Values estimated by a neural network for real and hypothetical materials (not first-principles results)

compound & symmetry & case & functional & remark & result \\
\hline
amorphous Si79Ti21 oxide & - & - & ML-r2SCAN & a learned potential made the glass & formation energy -2.94 eV per atom \\
In$_2$O$_3$/Ta$_2$O$_5$-doped WO$_3$ glass (19.6 mol% In$_2$O$_3$ and 3.1 mol% Ta$_2$O$_5$) & - & - & ML-r²SCAN with HSE06's shift & a learned potential made the glass; this method failed a lab check & predicted optical band gap E$_g$ from the Tauc plot 4.12 eV \\
Au & Fm-3m & dilute Pt solute & ML-r2SCAN & - & E$_{sol}$ relative to the pure solute element 0.05 eV \\
Sc2S3 & C2/m & Cl on S's site & ML-r²SCAN with HSE06 band edges & further charges may be stable & (+/0) CTL above the VBM 1.89 eV \\
(0001) CaMn$_2$O$_4$ surface & P$\bar{6}$, No. 174 & from the bulk band edges & ML-r2SCAN & - & IP 4.10 eV \\
RbSr$_2$Hf$_2$F$_{11}$ & I$\bar{4}$m2, No. 119 & - & ML-HSE06 & - & predicted VBM–CBM gap 1.76 eV \\
La$_{0.4}$Zr$_{0.32}$Hf$_{0.28}$O$_x$N$_y$ glass (N/(N+O) = 0.5) & - & - & ML-r²SCAN+rVV10 & a learned potential made the glass & modulus of elasticity in tension 107 GPa \\
Al$_2$O$_3$-CaO-GeO$_2$ glass (30.8 mol% GeO$_2$ and 28.2 mol% Al$_2$O$_3$, balance CaO) & - & - & ML-r²SCAN with HSE06's shift & a learned potential made the glass; this method failed a lab check & predicted optical band gap E$_g$ from the Tauc plot 4.93 eV \\
Zr$_7$NpSnO$_{18}$ & Aea2, No. 41 & - & ML-r2SCAN & - & isotropic average of the lattice thermal conductivity tensor at room temperature without isotopic disorder (phonon Boltzmann equation, r2SCAN meta-GGA) 3.6 W m⁻¹ K⁻¹ \\
Sm (0001) on top of BAsO$_4$ (100) & - & - & ML-r²SCAN+rVV10 with HSE06 band edges & this method failed a lab check; 4f levels left out & Schottky barrier height for electrons 1.43 eV \\
(10$\bar{1}$) U$_2$Fe$_2$C$_3$ surface & C2/m, No. 12 & - & ML-r2SCAN & - & γ$_{surf}$ 1.82 J/m² \\
Y10Sc3Ti2GeN12 & Imm2 & - & ML-r2SCAN & - & bulk resistivity at room temperature 49 μΩ cm \\